Q: What does ML-r²SCAN+U give for orthorhombic SnRaO₃ (space group #25)?
A: The zero-point energy (ZPE) is 53.2 meV/atom.

Q: What does ML-r2SCAN give for hexagonal Mg₂Sc (space group #194)?
A: The zero-point energy (ZPE) is 33.9 meV/atom.

Q: What does ML-r2SCAN give for rhombohedral Cd₂Ta₂HoGdCa₂O₁₂ (space group #148)?
A: The zero-point energy (ZPE) is 57.5 meV/atom.

Q: What does ML-r2SCAN give for monoclinic ZrC₂O₆ (space group #14)?
A: The zero-point energy (ZPE) is 110 meV/atom.

Q: What does ML-r2SCAN give for rhombohedral HoOF?
A: The zero-point energy (ZPE) is 54.4 meV/atom.

Q: What does ML-r2SCAN give for orthorhombic ScAuPt₂O₈ (space group #71)?
A: The zero-point energy (ZPE) is 71.4 meV/atom.

Task: estimate the ML-r2SCAN result for cubic RuCs₂F₆ (space group #198).
Answer: zero-point energy (ZPE) 42.7 meV/atom

Task: estimate the ML-r2SCAN result for trigonal Dy₃AlBi₃BMo₂O₁₈ (space group #143).
Answer: zero-point energy (ZPE) 69.0 meV/atom

Q: What does ML-r2SCAN give for triclinic CoP₃O₉ (space group #2)?
A: The zero-point energy (ZPE) is 99 meV/atom.

Task: estimate the ML-r2SCAN result for monoclinic BaLiP₃O₆N₃H₃ (space group #12).
Answer: zero-point energy (ZPE) 135 meV/atom

Q: What does ML-r2SCAN give for tetragonal NiCu₃Ca₂Ba₂O₈ (space group #123)?
A: The zero-point energy (ZPE) is 50.4 meV/atom.

Task: estimate the ML-r²SCAN+U result for orthorhombic MnLi₂Cl₄ (space group #55).
Answer: zero-point energy (ZPE) 32.8 meV/atom

Q: What does ML-r2SCAN give for hexagonal ZrSrSi₃O₉ (space group #188)?
A: The zero-point energy (ZPE) is 89 meV/atom.

Q: What does ML-r2SCAN give for triclinic Zn₃Ni₂Si (space group #2)?
A: The zero-point energy (ZPE) is 35.0 meV/atom.

Task: estimate the ML-r2SCAN result for cubic InCo₂Ce (space group #225).
Answer: zero-point energy (ZPE) 23.3 meV/atom

Q: What does ML-r2SCAN give for Ga2SiN3 (space group I-4m2)?
A: The zero-point energy (ZPE) is 86 meV/atom.